Estimates, from a fitted model

For each compound: ML-estimated fundamental gap [electron volts]; ML-estimated Young's modulus E [GPa]; ML-estimated formation energy [eV per atom]; ML-estimated bulk modulus [GPa]; ML-estimated point of fusion [K]
Y0.95H0.2Bi0.05O1.4 = 3.56 158 -3.5 132 2100
MgBeTl6Ga2Te8 = 1.10 30.4 -0.43 23.7 890
Zn0.54Co0.46Ag2O4 = 1.03 86 -0.56 104 1000
NaCdAgS2 = 2.04 47.2 -0.72 44.3 1100
Bi0.07Dy0.93VO4 = 3.46 132 -3.1 132 2000
Y2GeS5 = 2.40 79 -1.7 64 1500
NaGeCl3 = 4.04 16.6 -1.4 13.7 430
BiOBr0.83I0.17 = 2.13 55 -1.1 42.3 890
Li2La2SiS6 (space group #9) = 3.43 70 -1.9 51 1400
LiYbGeO4 = 4.23 147 -2.8 114 1800
K3B0.98Sb0.02S3 = 3.19 20.7 -1.2 17.1 870
YTl(ZrSe3)2 = 1.11 49.2 -1.5 32.6 1500
Rb2Sr3As4O14 = 4.70 70 -2.3 52 1400
CrBa0.16Pb1.84O5 = 2.23 44.7 -1.6 42.5 1200
Ba2ZnCu2(STe)2 = 1.62 68 -1.2 49.1 1400
Ba5Tl2SnI6O5 = 2.97 31.8 -2.1 26.1 1200
Rb6OI4 = 2.99 17.3 -1.6 13.9 840
Ge0.31Sn0.69Sb2Te4 = 0.36 47.5 -0.20 33.2 810
Zn2MoWO7 = 2.51 150 -2.0 152 1500
Hf0.95C0.05O2 = 5.71 256 -3.8 209 2700
Li8Ce2Cr3O16 = 2.34 89 -2.5 68 1200
Dy0.94Gd0.06NbO4 = 4.85 165 -3.4 172 2000
Sr1.84Ca0.16ZnSO6 = 5.69 110 -2.5 105 1500
Ge3As2 = 0.78 87 -0.05 49.7 770
BaHCuSe = 2.35 66 -1.0 46.0 1100
Sn0.99Cr0.02Ga0.01Al0.01Te = 0.24 55 -0.29 36.9 930
PtS1.25Se0.75 = 0.84 81 -0.38 50 1300
Na6NbMo2I3O10 = 2.87 35.9 -2.0 28.4 1100
Ba3Na0.01Eu2O4.99F2 = 3.40 100 -3.5 81 1900
CuHo2O4 = 1.68 183 -3.0 149 2100
La4Mn(AsO5)2 = 2.63 108 -2.9 104 1700
P2Cu0.02Ni0.98 = 0.66 204 -0.43 140 1300